Estimated by a model fitted to DFT

cubic LuIr<sub>2</sub> (111) grown on hexagonal Pt<sub>2</sub>B (0001); ML-r2SCAN+rVV10; W<sub>sep</sub>: 4.2 J m-2
Ni (111)/Ta-terminated Ta<sub>2</sub>N (10−11) interface; ML-r2SCAN+rVV10 (remark: this method has passed no lab check, and failed one on pairs that react); W<sub>sep</sub>: 4.7 J m-2
cubic TiW (100) [bcc (100)] grown on tetragonal RuO<sub>2</sub> (110); ML-r2SCAN+rVV10; W<sub>sep</sub>: 6.3 J m-2
cubic ZrMo<sub>2</sub> (110) grown on cubic TiIr<sub>3</sub> (110); ML-r2SCAN+rVV10; W<sub>sep</sub>: 6.4 J m-2
hexagonal AlB<sub>2</sub> (0001) grown on trigonal TiSe<sub>2</sub> (0001); ML-r2SCAN+rVV10; W<sub>sep</sub>: 0.8 J m-2
P4/mbm Hf3Si2(100) on F-43m BeS(110); ML-r2SCAN+rVV10 (remark: this method failed a lab check: work of separation); W<sub>sep</sub>: 1.3 J m-2
cubic ErAs (100) grown on cubic SiGe (110); ML-r2SCAN+rVV10 (remark: this method failed a lab check: work of separation); W<sub>sep</sub>: 1.2 J m-2
trigonal Ba<sub>3</sub>MgNb<sub>2</sub>O<sub>9</sub> (11-20) grown on orthorhombic SrGd<sub>2</sub>O<sub>4</sub> (001); ML-r2SCAN+rVV10; W<sub>sep</sub>: 2.1 J m-2
cubic RuAl (100) grown on orthorhombic V<sub>3</sub>B<sub>4</sub> (112); ML-r2SCAN+rVV10; W<sub>sep</sub>: 5.5 J m-2
tetragonal CoGa<sub>3</sub> (111) grown on hexagonal Ti<sub>2</sub>GaN (0001); ML-r2SCAN+rVV10; W<sub>sep</sub>: 4 J m-2
CuAu (101)/NiSi<sub>2</sub> (111) interface; ML-r2SCAN+rVV10 (remark: this method has passed no lab check, and failed one on pairs that react); W<sub>sep</sub>: 2.6 J m-2
monoclinic Pt<sub>3</sub>Si (10-1) grown on hexagonal LiO (0001); ML-r2SCAN+rVV10 (remark: this method failed a lab check: work of separation); W<sub>sep</sub>: 2.9 J m-2
trigonal TiSe<sub>2</sub> (0001) grown on rhombohedral RbSmS<sub>2</sub> (0001); ML-r2SCAN+rVV10 (remark: this method failed a lab check: work of separation); W<sub>sep</sub>: 0.3 J m-2
cubic Na<sub>2</sub>O (110) grown on tetragonal SnO<sub>2</sub> (110); ML-r2SCAN+rVV10; W<sub>sep</sub>: 1.4 J m-2
trigonal Sc<sub>2</sub>C (01-11) grown on cubic ScPtSb (100); ML-r2SCAN+rVV10 (remark: this method failed a lab check: work of separation); W<sub>sep</sub>: 2 J m-2
cubic PdGa (110) grown on rhombohedral Al<sub>4</sub>C<sub>3</sub> (0001); ML-r2SCAN+rVV10 (remark: this method failed a lab check: work of separation); W<sub>sep</sub>: 1.4 J m-2
I4/mcm Hf2Si(001) on I4/mmm In(001); ML-r2SCAN+rVV10; W<sub>sep</sub>: 2.7 J m-2
cubic LiGa (100) grown on orthorhombic ZrGe<sub>2</sub> (010); ML-r2SCAN+rVV10; W<sub>sep</sub>: 2 J m-2
orthorhombic PdSi (011) grown on hexagonal Ti<sub>3</sub>Al (20-21); ML-r2SCAN+rVV10; W<sub>sep</sub>: 3.3 J m-2
F-43m SiGe(110) on Pbcn AlTaO4(010); ML-r2SCAN+rVV10; W<sub>sep</sub>: 0.7 J m-2
cubic Au (111) grown on rhombohedral CaPtF<sub>6</sub> (01-12); ML-r2SCAN+rVV10 (remark: this method failed a lab check: work of separation); W<sub>sep</sub>: 0.5 J m-2
monoclinic HfTe<sub>3</sub> (001) grown on trigonal La<sub>2</sub>O<sub>2</sub>Se (01-11); ML-r2SCAN+rVV10 (remark: this method failed a lab check: work of separation); W<sub>sep</sub>: 0.6 J m-2
Imm2 Cu2SnTe3(121) on I4/mmm TiAl3(112); ML-r2SCAN+rVV10; W<sub>sep</sub>: 1.5 J m-2
orthorhombic CoB (001) grown on hexagonal Ti<sub>2</sub>GaC (0001); ML-r2SCAN+rVV10; W<sub>sep</sub>: 6 J m-2